{"compound": "4H SiC(0001)A deposited on SrWO4(001), fit 2", "method": "ML-r²SCAN+rVV10 with HSE06 band edges", "valence offset (film less substrate) [eV]": 3.0}
{"compound": "BaPtRhO6", "space_group": "P312, #149", "method": "ML-DFT (r2SCAN)", "remark": "without LO-TO splitting", "highest zone-center phonon [cm⁻¹]": 649}
{"compound": "MgInAlO4", "space_group": "P2/m, #10", "system": "temperature: 300", "method": "ML-DFT (r2SCAN)", "mean lattice thermal conductivity with one isotope of each element at 300 K by the Boltzmann equation in r2SCAN [W/(m K)]": 16}
{"compound": "amorphous Sr64Si19Al17 oxide", "method": "ML-DFT (r2SCAN)", "remark": "a learned potential made the glass", "formation energy [eV/atom]": -3.2}
{"compound": "Ni8Cu3Ga4Al2Ge2", "space_group": "R-3m, #166", "system": "(0001)-oriented surface", "method": "ML-DFT (r2SCAN)", "adsorption energy of CH3 by r2SCAN [eV]": 0.7}
{"compound": "Hf(0001)–phosphorene monolayer interface", "method": "ML-r²SCAN+rVV10", "unrelaxed work of separation [J/m²]": 5.0}
{"compound": "KNbO3/PbZr0.5Hf0.5O3 on BaSnO3(001)", "method": "an ML model of a dielectric-dependent hybrid + spin-orbit coupling", "remark": "this method failed a lab check", "hole barrier from the first layer into the second [eV]": -0.5}
{"compound": "NaNdGa4S8", "space_group": "Fddd, #70", "method": "ML-DFT (r2SCAN)", "remark": "4f levels left out", "predicted band gap [eV]": 2.5}